Estimated by a model fitted to DFT

## NbC (100)/Y2BiO2 (103)
surrogate r²SCAN+rVV10 results
ideal work of separation (W_sep): 1.3 J m-2